The room-temperature ML-estimated Debye temperature of Pt1 Se1 Sr1 comes to 217 kelvin.